# Predictions of a model fitted to DFT for real and hypothetical materials (not calculations)

Task: estimate the ML-r²SCAN result for Co7 Fe2 Mn1 Sn1 (No. 166).
Answer: electron-phonon resistivity at 300 K 11 micro-ohm cm